Properties predicted by machine learning for real and hypothetical materials (not first-principles results).

According to ML-HSE06 + SOC, the InxGa1−xAs (x = 0.8125)/GaP interface, strained to GaAs (001) (remark: this method failed a lab check) has a hole barrier from the first layer into the second of 0.57 eV.